* In0.4375Ga0.5625As/MgS on GaAs(110): ML-HSE06+SOC (remark: this method failed a lab check) conduction band offset ΔEc (positive if lower in In0.4375Ga0.5625As) 0.86 eV
* Nb2GaN (P63/mmc, hexagonal), Va_{N}^0 center, N-rich: ML-r²SCAN defect formation enthalpy ΔHf 2.92 eV
* Zn (P63/mmc), dilute C solute: ML-r²SCAN heat of solution with respect to the pure elemental solute 3.05 eV
* non-crystalline silver-selenium-sulfur (21 at.% Ag, 37 at.% Se and 42 at.% S): ML-r²SCAN (remark: a learned potential made the glass) dielectric constant κ (static) 16.4
* ZrNbON (Pnma, orthorhombic): ML-r²SCAN enthalpy of formation -2.11 eV atom⁻¹
* Si0.96875Ge0.03125/Si0.59375Ge0.40625 on Si0.25Ge0.75(001): ML-HSE06+SOC (remark: this method failed a lab check) valence band offset ΔEv (positive if lower in Si0.59375Ge0.40625) -0.18 eV
* Be3Al2P4 (I-42m): ML-r²SCAN enthalpy of formation -0.48 eV atom⁻¹
* CsOH·3H2O (P21/c, monoclinic), Li_{i} center: ML-DD-RSH-CAM (remark: further charges may be stable) transition level ε(+/0) measured from the VBM 8.75 eV
* Nb2(SiO4)3 (C2/c), neutral Nb vacancy, Nb-rich: ML-r²SCAN defect formation enthalpy ΔHf 15.15 eV
* Sn3Ir2Se3 (R-3), Sn vacancy, in the growth that favours it most: ML-r2SCAN with HSE06 band edges (remark: further charges may be stable) defect formation energy with EF halfway between the VBM and CBM 2.26 eV
* GaN/In0.9Ca0.1O1.45 interface: ML-r2SCAN with hybrid band edges (remark: a learned potential made the glass; this method failed a lab check) electron injection barrier -1.53 eV
* SrCo2O(BO3)2 (P-6): ML-r²SCAN ε_inf 4.50
* epsilon-Fe2N-type W2C, (20-21)-oriented surface: ML-r²SCAN surface formation energy 2.95 J m⁻²
* SrTl(110)/GaAs(110): ML-r2SCAN+rVV10 (remark: this method failed a lab check) interfacial work of separation 1.27 J m⁻²
* ScNiSi2 (Immm): ML-r²SCAN estimated band-gap energy 0.00 eV
* ZrSn3As4IrRh6 (Pnma, orthorhombic): ML-r2SCAN+rVV10 enthalpy of formation -0.60 eV atom⁻¹
* liebenbergite (Ni2SiO4), diffusion of interstitial nickel, ion charge: 2, path: the easiest: ML-r2SCAN+U on a learned potential's paths Em 0.92 eV
* film of YAu on BP(001): ML-r²SCAN specific interfacial energy 0.26 J m⁻²
* Sr2Bi4Sb (Fmmm): ML-r2SCAN+rVV10 modulus of rigidity (G) 11.3 GPa
* Al2O3 with a crystalline Ta3HfC4 metal gate, interfacial oxygen 4.5 nm⁻²: ML-r²SCAN (remark: a learned potential made the glass; this method failed a lab check) effective work function of the metal on the dielectric 4.03 eV
* CoAl(110) on a Ca-terminated CaZrO3(010) substrate: ML-r2SCAN+rVV10 with HSE06 band edges Ec − EF at the interface 1.86 eV
* Nb2IrTe6 (C2/m, monoclinic), (001)-oriented surface: ML-r2SCAN+rVV10 E_vac − EF 5.00 eV
* Ca2MgZnAs2Se (R3m, rhombohedral), (10-17)-oriented surface, from the bulk band edges: ML-r2SCAN+rVV10 ionisation energy 3.96 eV
* film of Mo3S4 on InGaP2(001): ML-r2SCAN with HSE06 band edges (remark: this method failed a lab check) Ec − EF at the interface 0.92 eV
* ZnSnO3 (R3c), Al on Sn's site, in the growth that favours it most: ML-r2SCAN with HSE06 band edges (remark: further charges may be stable) defect formation energy with EF halfway between the VBM and CBM 1.68 eV
* W11Au4 (P42/mnm, tetragonal): ML-r²SCAN estimated band-gap energy 0.00 eV
* Fm-3m Li2Se(111) on Fm-3m Cu(111): ML-r2SCAN+rVV10 (remark: this method failed a lab check) interfacial work of separation 0.88 J m⁻²
* TiLaGa4 (P-3m1): ML-GGA-PBEsol enthalpy of formation -0.56 eV atom⁻¹
* Si5As6O25 (P-1, triclinic), (1-21)-oriented surface: ML-r²SCAN surface formation energy 1.01 J m⁻²
* Tl3NpSb3S8 (R-3m, rhombohedral): ML-r2SCAN+rVV10 modulus of rigidity (G) 21.3 GPa
* Im-3m Cr(110) on Fdd2 Y3Ge5(001): ML-r2SCAN+rVV10 (remark: this method failed a lab check) interfacial work of separation 3.23 J m⁻²
* In2AlSb3 (I-4m2, tetragonal), Va_{Al} center, in the growth that favours it most: ML-r2SCAN+rVV10 with HSE06 band edges (remark: further charges may be stable) defect formation energy with EF halfway between the VBM and CBM 1.82 eV